compound; functional; remark; ΔVT [V]
a-SiO2/a-HfO2 (U oxide layer); ML-r²SCAN; "a learned potential made the glass; this method failed a lab check; the HfO2 is largely crystalline"; -0.257
amorphous SiO2/HfO2 with an oxide layer of 75% Ti and 25% Te; ML-r²SCAN; "a learned potential made the glass; this method failed a lab check; the HfO2 is largely crystalline"; -0.370
amorphous SiO2/HfO2 interface modified by an oxide layer of 75 at.% Pm and 25 at.% Y on a cation basis; ML-r²SCAN; "a learned potential made the glass; this method failed a lab check; the HfO2 is largely crystalline"; -0.521
a-SiO2/a-HfO2 (V oxide layer); ML-r²SCAN; "a learned potential made the glass; this method failed a lab check; the HfO2 is largely crystalline"; -0.233
SiO2/HfO2 (amorphous, oxide dipole layer with B/Na = 50/50, B + Na dose: 10.9×10¹⁴ atoms/cm²); ML-r²SCAN; "a learned potential made the glass; this method failed a lab check; the HfO2 is largely crystalline"; -1.098
amorphous SiO2/HfO2 interface modified by an oxide layer of 75 at.% Ti and 25 at.% Sn on a cation basis; ML-r²SCAN; "a learned potential made the glass; this method failed a lab check; the HfO2 is largely crystalline"; -0.130
amorphous SiO2/HfO2 interface modified by an oxide layer of 75 at.% Na and 25 at.% B on a cation basis; ML-r²SCAN; "a learned potential made the glass; this method failed a lab check; the HfO2 is largely crystalline"; -1.374
amorphous SiO2/HfO2 with an oxide layer of 75% Ga and 25% Rb; ML-r²SCAN; "a learned potential made the glass; this method failed a lab check; the HfO2 is largely crystalline"; -0.564
amorphous SiO2/HfO2 with an oxide layer of 50% Dy and 50% Ho, at 10.9×10¹⁴ cations/cm²; ML-r²SCAN; "a learned potential made the glass; this method failed a lab check; the HfO2 is largely crystalline"; -0.361
amorphous SiO2/HfO2 interface modified by an oxide layer of 50 at.% V and 50 at.% Y on a cation basis; ML-r²SCAN; "a learned potential made the glass; this method failed a lab check; the HfO2 is largely crystalline"; -0.237
amorphous SiO2/HfO2 with an oxide layer of 50% Ag and 50% Sr; ML-r²SCAN; "a learned potential made the glass; this method failed a lab check; the HfO2 is largely crystalline"; -1.169
amorphous SiO2/HfO2 with an oxide layer of Po, at 3.6×10¹⁴ cations/cm²; ML-r²SCAN; "a learned potential made the glass; this method failed a lab check; the HfO2 is largely crystalline"; -0.844
amorphous SiO2/HfO2 interface modified by an oxide layer of 75 at.% La and 25 at.% Yb on a cation basis; ML-r²SCAN; "a learned potential made the glass; this method failed a lab check; the HfO2 is largely crystalline"; -0.557
amorphous SiO2/HfO2 interface modified by an oxide layer of 75 at.% Yb and 25 at.% Mg on a cation basis; ML-r²SCAN; "a learned potential made the glass; this method failed a lab check; the HfO2 is largely crystalline"; -0.289
SiO2/HfO2 (amorphous, oxide dipole layer with P/La = 50/50, P + La dose: 10.9×10¹⁴ atoms/cm²); ML-r²SCAN; "a learned potential made the glass; this method failed a lab check; the HfO2 is largely crystalline"; -0.494
amorphous SiO2/HfO2 interface modified by an oxide layer of 50 at.% Sr and 50 at.% Y on a cation basis; ML-r²SCAN; "a learned potential made the glass; this method failed a lab check; the HfO2 is largely crystalline"; -0.839
amorphous SiO2/HfO2 interface modified by an oxide layer of 75 at.% Sm and 25 at.% Rb on a cation basis; ML-r²SCAN; "a learned potential made the glass; this method failed a lab check; the HfO2 is largely crystalline"; -0.888
amorphous SiO2/HfO2 with an oxide layer of 50% Nb and 50% Tb; ML-r²SCAN; "a learned potential made the glass; this method failed a lab check; the HfO2 is largely crystalline"; -0.189
a-SiO2/a-HfO2 (Th oxide layer, 10.9×10¹⁴ cations cm⁻²); ML-r²SCAN; "a learned potential made the glass; this method failed a lab check; the HfO2 is largely crystalline"; -0.413
amorphous SiO2/HfO2 interface modified by an oxide layer of 75 at.% Nd and 25 at.% Sr on a cation basis; ML-r²SCAN; "a learned potential made the glass; this method failed a lab check; the HfO2 is largely crystalline"; -0.774
amorphous SiO2/HfO2 interface modified by an oxide layer of 75 at.% Pa and 25 at.% Nb on a cation basis; ML-r²SCAN; "a learned potential made the glass; this method failed a lab check; the HfO2 is largely crystalline"; -0.199
amorphous SiO2/HfO2 interface modified by an oxide layer of 75 at.% W and 25 at.% In on a cation basis; ML-r²SCAN; "a learned potential made the glass; this method failed a lab check; the HfO2 is largely crystalline"; -0.209
amorphous SiO2/HfO2 interface modified by an oxide layer of 75 at.% Sr and 25 at.% Th on a cation basis; ML-r²SCAN; "a learned potential made the glass; this method failed a lab check; the HfO2 is largely crystalline"; -0.984
amorphous SiO2/HfO2 with an oxide layer of 50% Nb and 50% Ti; ML-r²SCAN; "a learned potential made the glass; this method failed a lab check; the HfO2 is largely crystalline"; -0.164